{"compound": "Ba3Ga2Si2", "space_group": "Immm", "method": "ML-DFT (r2SCAN)", "largest gap in the vibrational density of states (VDOS) [1/cm]": 39}
{"compound": "Ba2Tc7", "space_group": "R-3m", "method": "ML-DFT (r2SCAN)", "interband imaginary permittivity ε″ at 1 eV": 48.2}
{"compound": "C22H28N2O2Se2", "space_group": "Cm", "method": "ML-r2SCAN+rVV10 shifted to the HSE06 gap", "α_dir(589 nm) [per μm]": 0.0}
{"compound": "CuNi4PTe2", "space_group": "P63/mmc", "method": "ML-DFT (r2SCAN)", "E_coh per atom [eV per atom]": 3.97}
{"compound": "Al12Cd12Cu14Na", "space_group": "P1", "method": "ML-DFT (r2SCAN)", "R(633 nm) [%]": 70.9}
{"compound": "AgBi4Ca5O15", "space_group": "Pmm2", "method": "ML-DFT (r2SCAN)", "ωp,min [eV]": 0.43}
{"compound": "H6Li2O6Te", "space_group": "P21/c", "system": "at 300 K", "method": "ML-DFT (r2SCAN)", "50% quantile of the κL-weighted phonon frequency distribution [1/cm]": 43.4}
{"compound": "junction between In0.375Al0.625As0.1875Sb0.8125 and Al0.6875Ga0.3125Sb grown on InAs(001)", "method": "ML-HSE06 + SOC", "estimated bandgap of Al0.6875Ga0.3125Sb [eV]": 1.29}